Estimates, from a fitted model

Key facts about YPd
• ML-estimated elastic stiffness c_44: 30.7 GPa

Key facts about Ca$_{6}$ZrTe$_{8}$
• ML-estimated elastic stiffness c_44: 25.7 GPa